Formula & Functional & Remark & Electron barrier [eV] \\
\hline
monolayer BiOCl on graphite & ML-r2SCAN+rVV10 with HSE06 band edges & this method failed a lab check & -0.01 \\
Mg(10$\bar{1}$0) contact to ML GeS & ML-r2SCAN+rVV10 with HSE06 band edges & this method failed a lab check & 0.61 \\
Cu$_3$Au(111) contact to ML ZrSe$_2$ & ML-r2SCAN+rVV10 with HSE06 band edges & this method failed a lab check & 0.23 \\
graphite contact to ML PdS$_2$ & ML-r2SCAN+rVV10 with HSE06 band edges & this method failed a lab check & 0.65 \\